# Output of a DFT surrogate (not simulated directly)

With ML-DFT (r2SCAN), we obtain for amorphous Fe₆₃Nb₁₂P₂₅ (at.%) (remark: a learned potential made the glass; the modulus is about 15% above a fully relaxed glass's) an elastic modulus of 152 GPa. Calculations on the V_Mn (q = 0) defect in orthorhombic manganese tetraboride [No. 58] (in the manganese-rich limit) with ML-DFT (r2SCAN) yield a defect formation enthalpy ΔHf of 3.31 eV. Calculations on amorphous SiO₂–La₂O₃ (88.3 mol% SiO₂, 11.7 mol% La₂O₃) with ML-hybrid DFT (HSE06) (remark: a learned potential made the glass) yield a predicted bandgap with tail states of 5.84 eV. Calculations on the SrTiO₃–SrZr₀.₂₅Hf₀.₇₅O₃ heterointerface, pseudomorphic on SrTiO₃(001) with an ML model of a dielectric-dependent hybrid with spin–orbit coupling (remark: this method failed a lab check) yield a CBM of the second layer relative to the first layer of 2.04 eV.